Values estimated by a neural network for real and hypothetical materials (not calculations).

We ran ML-PBEsol on monoclinic VTe11OsPb6 (C2/m) and found that its estimated band gap is 0.0 eV.